Surrogate-model predictions

Formula & Theory & Remark & Result \\
\hline
Mo(110) on NaTaO3(001) (orthorhombic perovskite structure) & surrogate r2SCAN+rVV10 & this method failed a lab check: a work of adhesion's change between two substrates & separation work 1.9 J m⁻² \\
Co2FeAl(111)/TaSe3(001) stack & surrogate r2SCAN+rVV10 & - & ideal work of separation (W_sep) 2.4 J m⁻² \\
PdGa(100)/ScAlCO(01-12) stack & surrogate r2SCAN+rVV10 & this method failed a lab check: work of separation & ideal work of separation (W_sep) 1.2 J m⁻² \\
Fm-3m ScS(100) on I4/mmm Mn2Au(001) & surrogate r2SCAN+rVV10 & - & ideal work of separation (W_sep) 1.6 J m⁻² \\
Fd-3m YPt2(100) on Fm-3m ScS(100) & surrogate r2SCAN+rVV10 & - & ideal work of separation (W_sep) 1.9 J m⁻² \\
DyH2(111)/Yb(100) stack & surrogate r2SCAN+rVV10 & - & ideal work of separation (W_sep) 1.3 J m⁻² \\
CuAl(10-1)/Pa(101) stack & surrogate r2SCAN+rVV10 & - & ideal work of separation (W_sep) 3.2 J m⁻² \\
TiN(001)/Si-terminated caesium chloride-type RuSi(111) & surrogate r2SCAN+rVV10 & this method has passed no lab check, and failed one on pairs that react & separation work 1.8 J m⁻² \\